ScRh2(11-22) (#194) by ML-DFT-r2SCAN → work function 4.06 eV
Sc2Hf6N7(110) (#225) by ML-DFT-r2SCAN → work function 2.88 eV
MnPt5P(001) (#123) by ML-DFT-r2SCAN → work function 5.48 eV
TiAu5Al(001) (#123) by ML-DFT-r2SCAN → work function 4.61 eV
V2NiRu2(110) (#18) by ML-DFT-r2SCAN → work function 4.42 eV
SrOs2As2(103) (#139) by ML-DFT-r2SCAN → work function 4.02 eV
Ta3Lu2Zn (P4132), (520) surface by ML-DFT-r2SCAN → work function 3.49 eV
ZrSc4N(10-1) (#15) by ML-DFT-r2SCAN → work function 3.18 eV